Calculated results with some random noise added

| crystal | space group | case | theory | migration barrier (in all three dimensions) [eV] |
|---|---|---|---|---|
| Si | Fd-3m | diffusing K interstitials [+1], diamond-cubic | approximate r2SCAN | 1.64 |